Crystal & Space group & System & Functional & Remark & Result \\
\hline
Ca2ScSi3Ge9 & P-3m1 & - & ML-r2SCAN & - & resistivity ρ at 300 K 56 uOhm cm \\
CdCa & P-3m1 & - & ML-r2SCAN+rVV10 & - & shear modulus μ 16.9 GPa \\
glassy hafnium zirconium oxynitride (Zr/(Hf+Zr) = 0.24, N/(N+O) = 0.32) & - & - & ML-r2SCAN+rVV10 & a learned potential made the glass & Young's modulus E 159 GPa \\
Nb3Ge on In2AsP(001) & - & - & ML-r2SCAN with HSE06 band edges & this method failed a lab check & φBn 0.01 eV \\
Rb2AgNbS4 & Fddd & W on Nb's site & ML-r2SCAN+rVV10 with HSE06 band edges & further charges may be stable & (+1/0) charge transition level above the VBM 1.84 eV \\
Na6ScNb3Si6O24 & P1 & (101) surface & ML-r2SCAN & - & γ_surf 1.04 J/m2 \\
(10-17)-oriented Hf2HgN surface & P6_3/mmc & - & ML-BEEF-vdW, on RPBE's structures & - & energy of adsorption Ead of fluorine at the BEEF-vdW level -2.66 eV \\
glassy Sn0.67Zn0.18Hf0.1Ge0.05O1.82 & - & - & ML-r2SCAN+rVV10 & a learned potential made the glass & gravimetric density 6.68 g/cm3 \\
Sc2O3 & Ia-3 & Te atom occupying an O lattice site & ML-HSE06 & further charges may be stable & (+1/0) charge transition level above the VBM 2.39 eV \\
cobalt in ruthenium at 450 K & - & - & ML-r2SCAN & - & free energy of solute segregation to grain boundaries -0.33 eV \\
monolayer Bi2Se3 on Sb(0001) & - & - & ML-r2SCAN+rVV10 with HSE06 band edges & this method failed a lab check & φBn -0.72 eV \\
Fe2WGe & F-43m & - & ML-r2SCAN & - & B0 213 GPa \\
Ac2Zn2Se & R-3m & - & ML-r2SCAN+rVV10 & - & shear modulus μ 31.5 GPa \\
glassy Al0.44Si0.42Sc0.08Ti0.06O1.74 & - & - & ML-HSE06 & a learned potential made the glass & predicted bandgap energy with band tails included 4.75 eV \\
interface of Cd0.25Mg0.75S0.3125Se0.6875 with Hg0.25Cd0.75S0.375Se0.625 on InP(001) & - & - & ML-HSE06 + SOC & this method failed a lab check & CBO (second layer relative to the first layer) -1.22 eV \\
(110)-oriented BaAuScSe2S surface & Cmcm & - & ML-r2SCAN & - & γ_surf 0.51 J/m2 \\
(0001)-oriented Li12Ag6In surface & R-3 & - & ML-r2SCAN & - & γ_surf 0.67 J/m2 \\
bilayer of InSiTe3 & - & - & ML-r2SCAN+rVV10 & this method failed a lab check & work of adhesion (Wad) 0.260 J/m2 \\
(010)-oriented Rb2NaYBr6 surface & P2_1/c & from the bulk band edges & ML-HSE06 & - & E_vac − E_VBM 7.87 eV \\
Au & - & dilute Cr impurity & ML-r2SCAN & - & ΔH_sol (elemental solute reference) -0.25 eV \\
Ba2GeO3(O2) & R32 & (01-12) surface & ML-r2SCAN & - & E_vac − E_VBM 4.48 eV \\
NaBaAlF6 & Pna2_1 & - & ML-r2SCAN+rVV10 & - & predicted energy gap 7.71 eV \\
CaMgS2 & I4_1/amd & - & ML-SCAN & - & predicted energy gap 3.28 eV \\
SrCe2Se5 & I4/mcm & - & ML-r2SCAN+rVV10 & - & electron effective mass m* 19.3 m_e \\
Y3VCr2SiB3 & P2 & - & ML-r2SCAN & - & unscreened plasma frequency 1.78 eV \\
PdGeO4 & C2/m & Al atom occupying a Ge lattice site & ML-HSE06 & further charges may be stable & (+1/0) charge transition level above the VBM 0.34 eV \\
Al7Zn4As3O22 & P1 & - & ML-HSE06 & - & predicted energy gap 4.75 eV \\
Al0.1875Ga0.8125N/In0.125Ga0.875N on ZnO(0001) & - & - & ML-HSE06 + SOC & this method failed a lab check & CBO (second layer relative to the first layer) -0.51 eV \\
Ag2PdGaF6 & P-1 & - & ML-r2SCAN & - & electron effective mass m* 1.62 m_e \\
ScTiSi & P4/nmm & - & ML-r2SCAN & - & unscreened plasma frequency 2.67 eV \\
W2CoCr5 & Amm2 & - & ML-r2SCAN & - & formation enthalpy 0.23 eV/atom \\
(100)-oriented Ba2YS4 surface & P2_1/m & - & ML-RPBE & - & RPBE ΔE_ads(*H) -0.08 eV \\